Properties predicted by machine learning for materials that may not exist (not simulated directly):

Compound; Symmetry; Case; Theory; Valence band maximum below the vacuum level [eV]
NaYSi₂O₆(011) surface; P2₁/c; -; ML-r2SCAN+rVV10; 5.72
sodium iodide(101̄0) surface; P6₃mc; -; ML-r2SCAN+rVV10; 6.48
ZnCdO₂(100) surface; Pna2₁; -; ML-DFT (r2SCAN); 5.73
Sr₂Y₇Be₈AlO₂₂(102̄) surface; P1̄; -; ML-DFT (r2SCAN); 5.50
La₃InO₆(101̄1) surface; R3; -; ML-DFT (r2SCAN); 4.43
(SeF₆)(F₂); C2/m; (111̄) face; ML-r2SCAN+rVV10; 9.90
strontium hafnate(0001) surface; R3̄; -; ML-r2SCAN+rVV10; 3.55
SrSe; Fm-3m; (110) surface; ML-DFT (r2SCAN); 4.55
Ca4LaBiTa2O12; P21; (10-1) surface; ML-DFT (r2SCAN); 5.30
Cd₃BeSe₄(102) surface; I4̄2m; -; ML-r2SCAN+rVV10; 6.06
PbPdS₃(102) surface; Pnma; -; ML-r2SCAN+rVV10; 5.09
Ba(SH)Br(112̄0) surface; P6₃mc; -; ML-DFT (r2SCAN); 5.72
MgZn₆Hg₂Te₆Se₃(113̄) surface; P1̄; -; ML-r2SCAN+rVV10; 5.61
RaGeF₆(21̄1̄3) surface; R3̄; -; ML-r2SCAN+rVV10; 9.36
CdSiSb₂(010) surface; Pna2₁; -; ML-r2SCAN+rVV10; 4.83
K2SrTiO4; Pmn21; (010) surface; ML-DFT (r2SCAN); 4.04
KAlSe₂(001) surface; C2/c; -; ML-r2SCAN+rVV10; 5.36
ZnIr₂S₄(011) surface; C2/m; -; ML-DFT (r2SCAN); 5.16
MnFe₁₅P₆₄(100) surface; P2; -; ML-DFT (r2SCAN); 5.20
RbKAs₂S₄(203̄) surface; C2; -; ML-r2SCAN+rVV10; 4.83
CdAsSbS(010) surface; Pna2₁; -; ML-DFT (r2SCAN); 5.08
In₄CoSiW₂N₁₀(001) surface; P1̄; -; ML-r2SCAN+rVV10; 5.11
SrBe₃Se₄(230) surface; Pmn2₁; -; ML-r2SCAN+rVV10; 5.50
thallium hexafluoroarsenate(101̄1) surface; R3̄; -; ML-DFT (r2SCAN); 8.41